| Compound | Symmetry | Functional | Reflectance (dip in reflectance) [%] |
|---|---|---|---|
| Sr5PtZr4 | P4/mmm, tetragonal | ML-DFT (r2SCAN) | 43.9 |
| La4Zn2NiAgPd2 | P21/m, monoclinic | ML-DFT (r2SCAN) | 46.3 |
| FePt4ZnMn2 | P4/mmm, tetragonal | ML-DFT (r2SCAN) | 54.6 |
| BaMg2Rh | Cmcm, orthorhombic | ML-DFT (r2SCAN) | 50.6 |